Values estimated by a neural network for possibly hypothetical materials:

[ML-DFT (r2SCAN)] In₅Ir₄Ni (space group P4/mmm): wavelength of the reflectance dip = 453 nm
[ML-DFT (r2SCAN)] Y2SnO2Se2 (space group P-4m2): cohesive energy per atom = 5.7 eV per atom
[ML-DFT (r2SCAN)] Lu3RuC4 (space group Immm): absolute value of the spin polarization at E_F = 2 %
[ML-DFT (r2SCAN)] Al₃Ru₄P (space group Pmmm): ε_2 at 1 eV excluding the intraband (Drude) term = 6
[ML-hybrid DFT (HSE06)] GdH₂₇C₁₅N₆O₁₄ (space group P1̄): optical index n = 1.60
[ML-r²SCAN+rVV10] TmAu(111)/Si₂N₂O(110) stack: interface dipole potential step ΔV = -1.4 eV
[ML-DFT (r2SCAN)] NaZn2Sn3TeAs7 (space group Cc): Debye temp. (from avg. phonon frequency) = 272 K
[ML-r²SCAN+rVV10] PuTeS₄ (space group P2/m): energy separation ΔE to the next valence band = 0.55 eV
[ML-DFT (r2SCAN)] Al₅AuPt₄ (space group P4/mmm): bulk modulus (K) = 185 GPa
[ML-DFT (r2SCAN)] Ga₂PtCu (space group P4/mmm): ε_2 at 1 eV excluding the intraband (Drude) term = 26
[ML-DFT (r2SCAN)] Ga₂La₉C₆ (space group C2/m): modulus of elasticity = 57 GPa
[ML-r²SCAN+rVV10] CaGe2Se4 (space group P1): average acoustic velocity = 2.0 km s⁻¹
[ML-r²SCAN and HSE06] Cs2Cu3TiF12 (space group Pbam): frequency of the most intense IR-active phonon = 550 cm^-1
[ML-r²SCAN+rVV10] Zr₂As₃C₄ (space group P6₃/mmc): cohesive energy per atom = 6.0 eV per atom
[ML-DFT (r2SCAN)] Ti₂Mn₅ (space group I4/mmm): reflectivity for light of wavelength 650 nm = 51 %
[ML-DFT (r2SCAN)] FeCu₂SiO₄ (space group I4̄2m), temp. 300 K: Γ_4ph as a percentage of Γ_total for heat-carrying phonons = 27
[ML-DFT (r2SCAN)] BiMo₂YO₉ (space group C2/c): C11 = 133 GPa
[ML-HSE06 with spin–orbit coupling] In0.75Ga0.25As0.5625P0.4375/In0.125Ga0.875As0.6875Sb0.3125 on GaAs(110): estimated E_g(In₀.₇₅Ga₀.₂₅As₀.₅₆₂₅P₀.₄₃₇₅) = 1.0 eV
[ML-DFT (r2SCAN)] AlFe₂MgSe₄ (space group I4̄2m): bulk modulus (K) = 59 GPa
[ML-DFT (r2SCAN)] IrRh₄V (space group Cmmm): rms electron group velocity at E_F = 4.8 ×10⁵ m/s
[ML-r²SCAN+rVV10 with HSE06 band edges] RuAl(100) on top of AlInAs₂(001) [zincblende (100)] (remark: this method failed a lab check): hole barrier height = 0.9 eV
[ML-DFT (r2SCAN)] In₂AuEu (space group Cmcm): light transmittance τ_v of a 10 nm layer = 19 %
[ML-r²SCAN+rVV10] Y6Ir2AsTe3 (space group P-3m1): ε_2 at 0.5 eV excluding the intraband (Drude) term = 29
[ML-DFT (r2SCAN)] V₄Li₂O₁₁ (space group R3̄c): average LO phonon energy = 81 meV